{"compound": "Pd(111) on Hf-ended SrHfO3(010) (orthorhombic perovskite structure)", "method": "ML-r2SCAN+rVV10", "remark": "this method failed a lab check", "W_sep [J/m^2]": 1.5}
{"compound": "MoSi-terminated Mo3Si (001) covered by TiAl (101)", "method": "ML-r2SCAN+rVV10", "remark": "this method failed a lab check", "W_sep [J/m^2]": 3.9}
{"compound": "BaO (110) covered by Al (001)", "method": "ML-r2SCAN+rVV10", "remark": "this method failed a lab check", "W_sep [J/m^2]": 1.5}
{"compound": "N-terminated Ta2N (−12−11) covered by Y (0001)", "method": "ML-r2SCAN+rVV10", "remark": "this method failed a lab check", "W_sep [J/m^2]": 3.3}
{"compound": "VC (001) covered by Ag (111)", "method": "ML-r2SCAN+rVV10", "remark": "this method failed a lab check", "W_sep [J/m^2]": 1.6}
{"compound": "Ba(110) on Ti2N(111) (anti-rutile structure)", "method": "ML-r2SCAN+rVV10", "remark": "this method failed a lab check", "W_sep [J/m^2]": 1.3}
{"compound": "TiO2-terminated SrTiO3 (001) covered by Al3Sc (111)", "method": "ML-r2SCAN+rVV10", "remark": "this method failed a lab check", "W_sep [J/m^2]": 1.5}
{"compound": "La(111) on Ti-ended Ti2SC(0001) (211 MAX structure)", "method": "ML-r2SCAN+rVV10", "remark": "this method failed a lab check", "W_sep [J/m^2]": 2.8}